Surrogate-model predictions

Crystal	Method	Remark	Work of separation W_sep [J/m^2]
Cmcm TaB(111) on Fm-3m AcH2(111)	surrogate r2SCAN+rVV10	-	2.27
cubic MgAu(110)/cubic Li2AgSb(110) interface	surrogate r2SCAN+rVV10	this method failed a lab check: work of separation	1.44
hexagonal Co(10-11)/orthorhombic SrCaGe(100) interface	surrogate r2SCAN+rVV10	this method failed a lab check: work of separation	1.58
hexagonal PtSn(10-10)/rhombohedral MoS2(0001) interface	surrogate r2SCAN+rVV10	this method failed a lab check: work of separation	0.48
hexagonal TaS2(0001)/chalcopyrite-type CuPN2(100) interface	surrogate r2SCAN+rVV10	this method failed a lab check: work of separation	0.74
interface between Zr(0001) and TaN(001) (rock salt type)	surrogate r2SCAN+rVV10	this method has passed no lab check, and failed one on pairs that react	3.26
Fm-3m LaH2(110) on Pm-3m LuPd(100)	surrogate r2SCAN+rVV10	-	1.79
Fm-3m LiF(100) on C2/m Ca3V2O8(100)	surrogate r2SCAN+rVV10	-	0.54
P63/mcm Y5Ge3(10-10) on R-3m PtCoO2(0001)	surrogate r2SCAN+rVV10	-	5.37
interface between Zr(0001) and scheelite-structured SrMoO4(001)	surrogate r2SCAN+rVV10	this method failed a lab check: a work of adhesion's change between two substrates	2.2
Fd-3m LaRu2(100) on P-6m2 MoP(0001)	surrogate r2SCAN+rVV10	-	4.13
orthorhombic BaCl2(001)/cubic K2Pt(111) interface	surrogate r2SCAN+rVV10	-	0.47